According to ML-r²SCAN on a learned potential's paths, In vacancy (Vac_In) diffusion in Fe1 In3 (P4/mmm) (path: the easiest) has a migration energy barrier of 0.4 eV.
At the ML-r²SCAN with hybrid band edges level, amorphous Si0.8La0.2O1.16N0.5 on InAlAs2 (remark: a learned potential made the glass; this method failed a lab check) shows a conduction-band offset ΔEc (barrier for electrons) of 2.5 eV.
According to ML-r²SCAN with HSE06 band edges, Cu vacancy in Bi2CuScS5 (Cmc21) (remark: further charges may be stable) has a (0/−1) acceptor level above the valence band of 0.0 eV.
According to ML-r²SCAN, Al1 Cd1 Ce3 S7 (P6_3) has a bulk modulus of 56 GPa.